Task: estimate the ML-DFT-r2SCAN result for the (0001) surface of Li3Nd2Ag3Br12 (R-3m).
Answer: r2SCAN-calculated hydrogen adsorption energy ΔE_H 1.43 eV

Task: estimate the ML-RPBE result for a (0001)-oriented surface of Ni3InAs (P-6m2).
Answer: energy of adsorption of HCOO (GGA-RPBE) -1.07 eV

Q: What does ML-RPBE give for a (110)-oriented surface of AgAs (Pm-3m)?
A: The energy of adsorption of CO (GGA-RPBE) is -0.11 eV.

Q: What does ML-DFT-r2SCAN give for a (331)-oriented surface of PtCu6Au (Fm-3m)?
A: The r2SCAN-calculated hydrogen adsorption energy ΔE_H is -0.46 eV.

Task: estimate the ML model of the study of adsorption in HSE06 (starting from r2SCAN's structures) result for a (0001)-oriented surface of Sr3Pt2 (R-3).
Answer: Ead of H using HSE06 -0.60 eV

Q: What does an ML model of the study of adsorption in HSE06 (starting from r2SCAN's structures) give for the (001) surface of HfCaTe3 (Pnma)?
A: The Ead of O using HSE06 is 0.42 eV.

Task: estimate the ML-RPBE result for a (111)-oriented surface of YBi3Se6 (Ia-3).
Answer: E_ads(S) from RPBE 0.37 eV

Task: estimate the ML-DFT-r2SCAN result for a (10-10)-oriented surface of Sr3CoIr2O9 (P63/mmc).
Answer: r2SCAN-calculated nitrogen adsorption energy ΔE_N 1.53 eV

Q: What does ML-DFT-r2SCAN give for a (011)-oriented surface of Pa3Cu3Ge3Sb4 (Amm2)?
A: The CO adsorption energy (r2SCAN) is -1.30 eV.

Q: What does an ML model of the study of adsorption in HSE06+D4 (starting from r2SCAN+rVV10's structures) give for a (01-15)-oriented surface of KLiMo2Se3 (R3)?
A: The adsorption energy ΔE_S calculated with HSE06+D4 is -0.80 eV.

Task: estimate the ML-RPBE result for a (10-1)-oriented surface of Zr2S (C2/m).
Answer: energy of adsorption of OH (GGA-RPBE) -1.69 eV

Task: estimate the ML-DFT-r2SCAN result for a (121)-oriented surface of Mg3CuO4 (Pmn21).
Answer: OH adsorption energy (r2SCAN) 0.08 eV

Q: What does ML-RPBE give for a (110)-oriented surface of Co3CuIrPt4O4 (Im-3m)?
A: The energy of adsorption of CO (GGA-RPBE) is -1.75 eV.

Task: estimate the ML-RPBE result for a (102)-oriented surface of La2FeSi4 (Amm2).
Answer: energy of adsorption of OH (GGA-RPBE) -1.39 eV

Q: What does an ML model of the study of adsorption in HSE06 (starting from r2SCAN's structures) give for the (101) surface of Sc4SiSnO2 (P4/mmm)?
A: The Ead of H using HSE06 is -0.67 eV.

Task: estimate the ML-RPBE result for a (11-20)-oriented surface of Ti3Co4Ni (R-3m).
Answer: E_ads(N) from RPBE -1.59 eV

Q: What does ML-DFT-r2SCAN give for a (10-1)-oriented surface of Li4Dy6Mg3Cr12S32 (P1)?
A: The r2SCAN-calculated hydrogen adsorption energy ΔE_H is -0.12 eV.

Q: What does an ML model of the study of adsorption in HSE06 (starting from r2SCAN's structures) give for a (10-11)-oriented surface of Ir3Te2S6 (R-3)?
A: The adsorption energy E_ads of CO calculated with the HSE06 hybrid functional is -1.93 eV.

Q: What does ML-RPBE give for a (132)-oriented surface of Cu4Tl2O7 (P-1)?
A: The E_ads(O) from RPBE is 2.74 eV.

Q: What does an ML model of the study of adsorption in HSE06+D4 (starting from r2SCAN's structures) give for a (110)-oriented surface of spinel CdCo2O4?
A: The adsorption energy ΔE_H calculated with HSE06+D4 is -1.64 eV.

Q: What does an ML model of the study of adsorption in HSE06+D4 (starting from r2SCAN's structures) give for a (10-10)-oriented surface of Zr3Fe3GaGe2 (P-62m)?
A: The adsorption energy ΔE_H calculated with HSE06+D4 is -1.20 eV.

Task: estimate the ML-RPBE result for a (110)-oriented surface of Y4SiC2 (Cmcm).
Answer: E_ads(N) from RPBE -1.69 eV

Q: What does an ML model of the study of adsorption in HSE06 (starting from r2SCAN's structures) give for a (11-20)-oriented surface of Ni3Be2Si2 (R3m)?
A: The Ead of H using HSE06 is -0.54 eV.

Q: What does ML-RPBE give for a (010)-oriented surface of Hf5Sn2Fe2 (Pnma)?
A: The E_ads(O) from RPBE is -2.89 eV.

Task: estimate the ML model of the study of adsorption in HSE06+D4 (starting from r2SCAN+rVV10's structures) result for a (001)-oriented surface of BrAg4Te5 (I4/mmm).
Answer: adsorption energy ΔE_S calculated with HSE06+D4 0.58 eV

Task: estimate the ML-RPBE result for a (010)-oriented surface of Ta3Pd3WSe6S8 (P-1).
Answer: E_ads(H) from RPBE -0.04 eV

Task: estimate the ML-RPBE result for a (10-10)-oriented surface of MoAs (P63/mmc).
Answer: E_ads(N) from RPBE 0.20 eV

Q: What does an ML model of the study of adsorption in HSE06+D4 (starting from r2SCAN's structures) give for a (221)-oriented surface of MgNbZn2 (P4/mmm)?
A: The ΔE_ads(CH3) at the HSE06-D4 level is -0.06 eV.

Q: What does ML-RPBE give for the (100) surface of BiCaSe (P213)?
A: The E_ads(H) from RPBE is 0.30 eV.

Task: estimate the ML-DFT-r2SCAN result for a (311)-oriented surface of KGe2O4 (Fd-3m).
Answer: r2SCAN-calculated hydrogen adsorption energy ΔE_H -0.65 eV

Q: What does ML-DFT-r2SCAN give for the (110) surface of NbVMo14 (Cmmm)?
A: The r2SCAN-calculated hydrogen adsorption energy ΔE_H is -0.86 eV.

Task: estimate the ML-RPBE result for a (001)-oriented surface of UCr6P4 (Pmmn).
Answer: E_ads(H) from RPBE -0.70 eV